Machine-learning estimates, not calculations

| Compound | Functional | Interface separation energy [J m-2] |
|---|---|---|
| Pm-3m NbIr3(111) on P6/mmm SrAg5(11-21) | estimated r2SCAN+rVV10 | 2.77 |
| ScS(100) on Co2MnGa(100) | estimated r2SCAN+rVV10 | 2.25 |
| Im-3m Ta(110) on P63/mmc ScTe(10-10) | estimated r2SCAN+rVV10 | 1.45 |
| P212121 KAs(001) on P42/mnm MgTa2O6(100) | estimated r2SCAN+rVV10 | 0.6 |